compound; space group; case; theory; result
Tl3PO4; P63; -; ML-r2SCAN; largest shear thickness coupling k2 1.0 %
Ti2IrPdPt2Ga2; P-4m2, #115; -; ML-r2SCAN; interband ε2 (0.5 eV) 46
Cd5Zr4TiO15; Cm; -; ML-r2SCAN; largest longitudinal e 2.22 C/m²
P63/mmc MoS2(0001) on P63/mmc Li3As(0001); -; -; ML-r2SCAN+rVV10; shortest distance across 2.51 Å
Sr2Pt6AlP; R-3m, #166; -; ML-r2SCAN; universal anisotropy index 1.03
Na2BaAs6; Pa-3, #205; -; ML-HSE06; net magnetic moment 0.000 μB per atom
CsRb3Nb2Br8F4; I4/mmm; -; ML-r2SCAN+rVV10 shifted to the HSE06 gap; onset of direct absorption at 1 per μm 2.82 eV
TlFeNi2F10; P3; at 300 K; ML-r2SCAN+U; median speed (heat carriers) 2.44 km/s
Y4Al7GaNi6Pd2; P-43m; -; ML-r2SCAN; interband ε2 (1.25 eV) 18.8
K3Ag2Br5; I4/mmm, #139; -; ML-r2SCAN+rVV10 shifted to the HSE06 gap; direct absorption at 589 nm 0.0 per μm
YNb4GaC2; P-6m2, #187; -; ML-r2SCAN; lowest plasmon 18.3 eV
NiB4; P4/mbm, #127; -; ML-r2SCAN; resistivity times mean free path along best axis 16.1 ×10⁻¹⁶ Ω m²